crystal & symmetry & system & theory & remark & result \\
\hline
CsBiTi$_{2}$O$_{6}$ & R3 & neutral O vacancy, oxygen chemical potential at its upper limit & ML-DFT-r2SCAN & - & formation energy 4.48 eV \\
Y$_{4}$InS$_{3}$ & I4/mmm & - & ML-DFT-HSE06 & - & estimated E$_{gap}$ 0.00 eV \\
amorphous Bi71Al29 oxynitride with 32% N & - & - & ML-r²SCAN+rVV10 & a learned potential made the glass & mass density (ρ) 7.15 g cm⁻³ \\
TlCl$_{5}$ & Cm & - & ML-r²SCAN+rVV10 & - & hole effective mass m$_{h}$* 2.55 m_0 \\
tetragonal SnF$_{4}$(001)/tetragonal PtS(001) junction, lattice match 2 & - & - & ML-r²SCAN+rVV10 & this method failed a lab check & ideal work of separation (W$_{sep}$) 0.37 J m⁻² \\
Zr$_{3}$Ga$_{4}$Co$_{8}$Cu$_{3}$Ir$_{2}$ & P4mm & - & ML-DFT-r2SCAN & - & shear modulus G 78 GPa \\
film of amorphous Sm$_{0.9}$Hf$_{0.1}$O$_{1.55}$ on 4H-SiC & - & - & ML-r²SCAN with hybrid band edges & a learned potential made the glass; this method failed a lab check; 4f levels left out & conduction band step from 4H-SiC to Sm$_{0.9}$Hf$_{0.1}$O$_{1.55}$ -0.22 eV \\
Al$_{0.1875}$In$_{0.8125}$As$_{0.25}$Sb$_{0.75}$/In$_{x}$Ga$_{1-x}$P (x = 0.8125) heterojunction on GaAs(001) & - & - & ML-HSE06 + SOC & this method failed a lab check & conduction band step from Al$_{0.1875}$In$_{0.8125}$As$_{0.25}$Sb$_{0.75}$ to In$_{0.8125}$Ga$_{0.1875}$P 0.18 eV \\